According to ML-r2SCAN, quasi-harmonic to first order, Al3O3P [R32] has an α$_{V}$/3 at 300 K (r2SCAN) of 4 ×10⁻⁶ K⁻¹.
According to ML-r²SCAN, Ca$_{2}$AlNbO$_{6}$ [P2$_{1}$/c, monoclinic] has an α$_{V}$/3 at 300 K of 8 ×10⁻⁶ K⁻¹.
According to ML-r2SCAN, quasi-harmonic to first order, Ba$_{2}$V$_{2}$O$_{7}$ [P2$_{1}$, monoclinic] has an α$_{V}$/3 at 300 K (r2SCAN) of 14 ×10⁻⁶ K⁻¹.
According to ML-r2SCAN, quasi-harmonic to first order, Sr$_{5}$GePb$_{3}$O$_{13}$ [P$\bar{4}$m2, tetragonal] has an α$_{V}$/3 at 300 K (r2SCAN) of 10 ×10⁻⁶ K⁻¹.
At the ML-r²SCAN level, Zr3Au2 [I4/mmm] shows an α$_{V}$/3 at 300 K of 10 ×10⁻⁶ K⁻¹.
At the ML-r²SCAN level, Al2VO4 [C2/m] shows an α$_{V}$/3 at 300 K of 6 ×10⁻⁶ K⁻¹.
At the ML-r2SCAN, quasi-harmonic to first order level, Sm$_{2}$Pt$_{2}$Cu [Immm, orthorhombic] shows an α$_{V}$/3 at 300 K (r2SCAN) of 12 ×10⁻⁶ K⁻¹.
According to ML-r2SCAN, quasi-harmonic to first order, MgCo [P4/mmm, tetragonal] has an α$_{V}$/3 at 300 K (r2SCAN) of 16 ×10⁻⁶ K⁻¹.
At the ML-r²SCAN level, SrCo$_{6}$Ge$_{9}$W$_{3}$ [Fm$\bar{3}$m, cubic] shows an α$_{V}$/3 at 300 K of 10 ×10⁻⁶ K⁻¹.
According to ML-r2SCAN, quasi-harmonic to first order, GaW6Au3C4 [P1] has an α$_{V}$/3 at 300 K (r2SCAN) of 7 ×10⁻⁶ K⁻¹.
According to ML-r²SCAN, Ra$_{5}$Ca$_{6}$Cd$_{9}$Se$_{20}$ [P$\bar{4}$3m, cubic] has an α$_{V}$/3 at 300 K of 8 ×10⁻⁶ K⁻¹.
At the ML-r2SCAN, quasi-harmonic to first order level, TiGe [P2$_{1}$3, cubic] shows an α$_{V}$/3 at 300 K (r2SCAN) of 13 ×10⁻⁶ K⁻¹.
At the ML-r²SCAN level, V$_{7}$Mo [Im$\bar{3}$m, cubic] shows an α$_{V}$/3 at 300 K of 8 ×10⁻⁶ K⁻¹.
According to ML-r2SCAN, quasi-harmonic to first order, Ag$_{2}$CdGeTe$_{4}$ [I$\bar{4}$, tetragonal] has an α$_{V}$/3 at 300 K (r2SCAN) of 7 ×10⁻⁶ K⁻¹.
At the ML-r2SCAN, quasi-harmonic to first order level, Lu$_{2}$RuAl [P4/mmm, tetragonal] shows an α$_{V}$/3 at 300 K (r2SCAN) of 9 ×10⁻⁶ K⁻¹.
At the ML-r2SCAN+U level, WMoO$_{5}$ [I$\bar{4}$2d, tetragonal] shows an α$_{V}$/3 at 300 K of 3 ×10⁻⁶ K⁻¹.
According to ML-r2SCAN, quasi-harmonic to first order, Sr$_{2}$TiO$_{4}$ [Pnma, orthorhombic] has an α$_{V}$/3 at 300 K (r2SCAN) of 9 ×10⁻⁶ K⁻¹.
At the ML-r²SCAN level, Sr2ZnGa4O9 [C2/c] shows an α$_{V}$/3 at 300 K of 8 ×10⁻⁶ K⁻¹.
According to ML-r2SCAN, quasi-harmonic to first order, Al5OsPd2 [P21212] has an α$_{V}$/3 at 300 K (r2SCAN) of 9 ×10⁻⁶ K⁻¹.
According to ML-r²SCAN, TaMo$_{3}$ [P4/nmm, tetragonal] has an α$_{V}$/3 at 300 K of 5 ×10⁻⁶ K⁻¹.
According to ML-r2SCAN, quasi-harmonic to first order, Mn$_{3}$ZrN$_{3}$ [P6$_{3}$/mmc, hexagonal] has an α$_{V}$/3 at 300 K (r2SCAN) of 9 ×10⁻⁶ K⁻¹.
At the ML-r2SCAN, quasi-harmonic to first order level, Ag2NiBe [P4/nmm] shows an α$_{V}$/3 at 300 K (r2SCAN) of 16 ×10⁻⁶ K⁻¹.
According to ML-r2SCAN, quasi-harmonic to first order, Sc$_{3}$Th$_{3}$PaO$_{13}$ [R3, rhombohedral] has an α$_{V}$/3 at 300 K (r2SCAN) of 9 ×10⁻⁶ K⁻¹.
According to ML-r2SCAN+rVV10, quasi-harmonic to first order, CuGeAsTe [R3m, rhombohedral] has an α$_{V}$/3 at 300 K (r2SCAN) of 8 ×10⁻⁶ K⁻¹.